Estimates for ideal, clean interfaces

formula; method; work of separation [J/m²]
Pnma TiB(001) on P42/mnm RuO2(110); estimated r2SCAN+rVV10; 6.36
NdPt₂(100) with a Ru(101̄0) overlayer; estimated r2SCAN+rVV10; 3.97